Cu2LaGeN (Cm, #8) / ML-r2SCAN / states at Fermi level: 0.30 per eV per atom